Neural-network predictions for known or invented materials.

[ML-r2SCAN+U] KCoF4 (No. 63): maximum local magnetic moment = 3.09 μB
[ML-r2SCAN+rVV10] Y3Bi5Pt2Rh2 (R-3m): average sound velocity = 1.77 km/s
[ML-r2SCAN+U] CdCo2F6 (No. 162): effective hole mass parallel to the ab plane = 10.8 m_e
[ML-r2SCAN] TlAu3F12 (R-3c): estimated SOC-corrected band gap = 2.19 eV
[ML-r2SCAN] Sc8GaCuSn (C2/m): unscreened Drude ħω_p = 1.73 eV
[ML-r2SCAN with HSE06's shift] amorphous SiYMgZrON (20.1 at.% Si, 8.5 at.% Y, 6.6 at.% Mg, 3.5 at.% Zr, 51.6 at.% O and 9.8 at.% N) (remark: a learned potential made the glass; this method failed a lab check): refractive index at a wavelength of 633 nm = 1.805
[ML-r2SCAN with HSE06's shift] amorphous hafnium zirconium scandium yttrium oxide (Zr/(Hf+Zr+Sc+Y) = 0.19, Sc/(Hf+Zr+Sc+Y) = 0.16, Y/(Hf+Zr+Sc+Y) = 0.14) (remark: a learned potential made the glass; this method failed a lab check): refractive index at a wavelength of 633 nm = 2.097
[ML-r2SCAN+rVV10] Co3MnS4 (No. 215), at 300 K: constant-volume heat capacity = 2.04 MJ/(m³ K)
[ML-r2SCAN+rVV10 and HSE06] Li6NiTe4 (No. 186): highest longitudinal-optic (LO) polar mode frequency = 362 cm⁻¹
[ML-r2SCAN+rVV10] La2PdTe (R-3m): E_coh = 5.11 eV/atom
[ML-r2SCAN] NbCoB (No. 12): resistivity × MFP, worst axis = 20.7 ×10⁻¹⁶ Ω m²